Surrogate-model predictions

| Formula | Symmetry | System | Theory | Remark | Donor level (0/+) above Ev [eV] |
|---|---|---|---|---|---|
| β-Ga2O3 | C2/m | Sc on Ga's site next to interstitial Ni | estimated hybrid DFT (HSE06) | shallow levels aren't counted | 3.22 |